# Learned estimates of DFT results for possibly hypothetical materials

We ran ML-DFT-r2SCAN on Y2FeCo2 (space group Cmce) and found that its ρ × λ (best axis) is 20.4 ×10⁻¹⁶ Ω m².

We ran ML-DFT-r2SCAN on Sc2AlIn8 (space group P4/mmm) and found that its ρ × λ (best axis) is 14.2 ×10⁻¹⁶ Ω m².